Approximate values: calculated results with some random noise added.

At the approximate r²SCAN with HSE06 band edges level, the p-type Schottky barrier for RuGa on GaN(0001) (remark: this method failed its lab check) is 2.38 eV.
Going by approximate PBE0, the (+/0) CTL above the VBM for the complex formed by a Sc-for-Hf substitution and a Ti-for-Hf substitution (Sc_Hf–Ti_Hf) in Hf1 O4 Zr1 (Pc, atomically ordered alloy) (remark: the host may rearrange around Sc_Hf–Ti_Hf(+1)) should be 1.12 eV.
Using approximate DFT (r2SCAN), we find that the Gibbs free energy of grain boundary segregation for the Nb impurity in Mo at T = 500 K is -0.27 eV.
We report the approximate hybrid DFT (HSE06) (-/2-) CTL below the CBM for the complex formed by a Ca-for-Ga substitution and a Cd-for-Ga substitution (Ca_Ga–Cd_Ga) in wurtzite GaN as 2.6 eV.
The entry for a film of TaSi2(10-10) on ZrSe3(001) (remark: this method failed a lab check: a barrier's change between two metals on one substrate) records the approximate r²SCAN+rVV10 with HSE06 band edges n-type Schottky barrier as 0.25 eV.
With the approximate hybrid DFT (HSE06) functional, the metastable (0/-) CTL below the CBM for the complex formed by a S-for-N substitution and a vacant N site (S_N–Va_N) in zinc-blende BN (remark: S_N–v_N(0) can rearrange into a lower defect; S_N–v_N can rearrange into a lower defect) works out to about -0.4 eV.
With the approximate r²SCAN+rVV10 with HSE06 band edges functional, the ΔEv (WSi2N4 relative to GaS) for the GaS/WSi2N4 vdW heterojunction (remark: this method failed a lab check: barrier for holes) works out to 1.15 eV.
The entry for crystalline AlMo/a-Al2O3, with 2 O/nm² at the interface (remark: a learned potential made the glass) records the approximate DFT (r2SCAN) unrelaxed Wad as about 2.11 J/m2.
For the energy of the highest-lying transition state in which the impurity atom moves for Sn-vacancy-assisted migration of Sn-site Si in rutile SnO2 (net charge -4), the approximate DFT (r2SCAN) value is about 1.97 eV.
Our approximate r²SCAN+rVV10 with HSE06 band edges estimate of the ΔEv (WSi2N4 relative to BiClTe) for the BiClTe/WSi2N4 vdW heterojunction (remark: this method failed a lab check: barrier for holes) is 0.43 eV.
Approximate DFT (r2SCAN) E_rel (lowest found at r = 3.65 Å, q = +1, zero at the nearest pair) for the complex formed by a S-for-O substitution and a Zr-for-Ga substitution (S_O–Zr_Ga) in β-Ga2O3: about -0.9 eV.
Question: For the complex formed by a F-for-O substitution and a N-for-O substitution (F_O–N_O) in θ-Al2O3 (C2/m), what is the (0/2-) CTL above the VBM in approximate hybrid DFT (HSE06)? Answer: about 6.2 eV.
